Surrogate-model predictions

Calculations on Te on O's site next to a vacancy of Cu in Cu2O (Pn-3m) with surrogate HSE06 (remark: shallow levels aren't counted) yield a E(+1/0) − E_VBM of 1.1 eV.
Calculations on Ga on Ge's site next to In on Ge's site in rutile GeO2 with ML-predicted HSE06 (remark: shallow levels aren't counted) yield a thermodynamic charge transition level (-1/-2) from the valence band of 0.93 eV.
With surrogate HSE06, we obtain for the Pt-on-Si substitution as a nearest neighbour of a single Ti atom replacing Si in 4H-SiC (remark: shallow levels aren't counted) a ε(0/-1) above the valence band maximum of 1.4 eV.
With ML-HSE06, we obtain for the C_O substitutional defect and one As atom in place of a host O atom side by side in low quartz (SiO2) (remark: shallow levels aren't counted) a position of the +3/+2 level above the VBM of 0.3 eV.
With ML-predicted HSE06, we obtain for a complex of a Sn atom occupying a Zr site and interstitial N in monoclinic ZrO2 (remark: shallow levels aren't counted) a location of ε(+1/-1) above the valence band edge of 2.58 eV.
Calculations on the nearest-neighbour configuration of a vacant N site and the N vacancy in wurtzite GaN with ML-estimated HSE06 (remark: shallow levels aren't counted) yield a ε(+1/0) − E_V of 2.48 eV.
Calculations on the In_Zr-Zn_Zr complex in Hf0.5Zr0.5O2 in hafnia's polar orthorhombic form, with Hf and Zr in alternate (001) planes with ML-estimated HSE06 (remark: shallow levels aren't counted) yield a ε(+1/0) − E_V of 0.57 eV.
With estimated HSE06, we obtain for the Lu_Hf-P_O complex in monoclinic HfO2 (P21/c) (remark: shallow levels aren't counted) a transition level above valence band (+2/+1) of 2.64 eV.
With estimated HSE06, we obtain for a Na_Ga substitution paired with Ti in place of one Ga atom in zinc-blende GaAs (remark: shallow levels aren't counted) a transition level above valence band (-1/-2) of 1.31 eV.
Calculations on the Sn_Si-Be_i complex in silicon with estimated HSE06 (remark: shallow levels aren't counted) yield a thermodynamic charge transition level (+2/0) from the valence band of 0.47 eV.
With ML-HSE06, we obtain for Li occupying one Sn site adjacent to the Ca_Sn substitutional defect in rutile SnO2 (P42/mnm) (remark: shallow levels aren't counted) a transition level for -3/-4 relative to the VBM of 2.47 eV.
Calculations on the N-on-O substitution as a nearest neighbour of the I-on-O substitution in hafnon (HfSiO4) with ML-HSE06 (remark: shallow levels aren't counted) yield a transition level above valence band (+2/+1) of 1.8 eV.